Compound	Space group	Case	Functional	Remark	Result
(114)-oriented Bi2 Cs2 S1 Sc2 surface	I4/mmm, No. 139	-	ML-r2SCAN+rVV10	-	workfunction 2.91 eV
Pm-3m BaSnO3(100) contacted by Pnnm PtGe2(110)	-	-	ML-r2SCAN+rVV10 with HSE06 band edges	this method failed a lab check	electron injection barrier -0.23 eV
Bi1 O22 Pr2 V2 Zr7	Cm, No. 8	-	ML-r2SCAN+U and HSE06	-	ε_inf 4.63
a-Sn0.42Ga0.31Zn0.27Ox	-	-	ML-r2SCAN+rVV10	a learned potential made the glass	mass density ρm 6.04 g/cm3
Ge2 O7 Pb2 Rb2	P-3m1, No. 164	-	ML-r2SCAN	without LO-TO splitting	ω_max(Γ) 868 cm-1
amorphous silicon magnesium oxynitride (Si0.57Mg0.43O1.084N0.324)	-	-	ML-HSE06	a learned potential made the glass	predicted Eg including tail states 4.37 eV
(100)-oriented Cs5 La3 O8 Sc2 Te12 surface	P21/c, No. 14	-	ML-r2SCAN+rVV10	-	ionisation energy 3.62 eV
F-43m NbFeSb(110) on a Cm ScAl3N4(010) [wurtzite (11-20)] substrate, fit 2	-	-	ML-r2SCAN+rVV10	this method failed a lab check	work of separation W_sep 1.95 J m⁻²
SrAgAuAl2	Imm2	neutral Al vacancy, Al-rich	ML-r2SCAN	-	E_form 1.23 eV
(100)-oriented C1 Fe3 Zr3 surface	Fd-3m, No. 227	-	ML-r2SCAN	-	surface formation energy 2.36 J m⁻²
As4 Mg11 Se5	C2/m, No. 12	phosphorus at the arsenic position (PAs), Δμ at the growth limit of lowest defect ΔHf	ML-r2SCAN with HSE06 band edges	further charges may be stable	defect formation energy at mid-gap 0.13 eV
(010)-oriented Ag1 Li6 Na1 O8 Pb2 surface	Pmc21, No. 26	-	ML-r2SCAN	-	surface formation energy 0.69 J m⁻²
crystalline Ru3Rh gate electrode on HfSiO4, with 7 O/nm² at the interface	-	-	ML-r2SCAN	a learned potential made the glass; this method failed a lab check	effective work function (EWF) 6.07 eV
Ba1 In6 O12 Sr2	Immm, No. 71	-	ML-r2SCAN	-	formation energy per atom -2.19 eV per atom
Al3Cd gate electrode on SiO2	-	-	ML-r2SCAN	a learned potential made the glass; this method failed a lab check	effective work function (EWF) 3.82 eV
K1 N1 O1 Ti1	Pca21, No. 29	-	ML-r2SCAN	-	predicted bandgap 3.01 eV
Co0.53B0.3Mo0.17 amorphous alloy	-	-	ML-r2SCAN	a learned potential made the glass	energy of formation ΔEf 0.01 eV per atom
Ag1 K3 O2	Ibam, No. 72	potassium self-interstitial (K_i)	ML-r2SCAN with HSE06 band edges	further charges may be stable	(+/0) donor level above the valence band 2.41 eV
Fm-3m RbCl(100) on P-31m CaSb2O6(10-12)	-	-	ML-r2SCAN+rVV10	this method failed a lab check	work of separation W_sep 0.49 J m⁻²
Ag2 Cs1 Ga1 Rb2 S4	P21/c, No. 14	-	ML-r2SCAN	-	clamped-ion permittivity ε∞ computed with the r2SCAN functional 3.98
BiScO3	R3c	-	ML-r2SCAN, quasi-harmonic to first order	-	direction-averaged linear expansion coefficient αL(300 K) computed with the r2SCAN functional 6.8 ppm/K
amorphous Y43Al42Ge15 oxide	-	-	ML-r2SCAN+rVV10	a learned potential made the glass	mass density ρm 4.34 g/cm3
Ag(001) on top of MoC(10−11) (tungsten carbide type)	-	-	ML-r2SCAN+rVV10	this method failed a lab check	work of separation W_sep 2.33 J m⁻²
Ca3 In3 Ni1 Si2	P-62m, No. 189	-	ML-r2SCAN	-	formation energy per atom -0.49 eV per atom
(20-1)-oriented S8 Ti5 surface	C2/m, No. 12	-	an ML model of the study of adsorption in HSE06+D4 (starting from r2SCAN's structures)	-	H* adsorption energy ΔE_ads (hybrid DFT, HSE06+D4) 0.45 eV
SrCeCuS3	P21	-	ML-r2SCAN	-	ε_inf 6.57
Au2In2GeS6	Fdd2	-	ML-r2SCAN	-	predicted bandgap 1.81 eV
Al4 Li1 Sc1 Se8	C2, No. 5	-	ML-r2SCAN+rVV10	-	electron effective mass 0.95 m_e
In1 Rb1 Se1 Te1	Ima2, No. 46	-	ML-r2SCAN+rVV10	-	shear modulus μ 9.9 GPa
(110)-oriented Co1 O6 Sb1 Ti1 surface	P42nm, No. 102	-	ML-r2SCAN+U	-	ionisation energy 7.50 eV
junction between KxNa1−xTaO3 (x = 0.5) and AgNbO3 on PrScO3(001)	-	-	an ML model of a dielectric-dependent hybrid + spin-orbit coupling	this method failed a lab check	conduction-band edge of AgNbO3 above that of K0.5Na0.5TaO3 -0.72 eV
(121)-oriented La1 Rh1 S3 surface	Pnma, No. 62	-	ML-r2SCAN+rVV10	-	ionisation energy 5.15 eV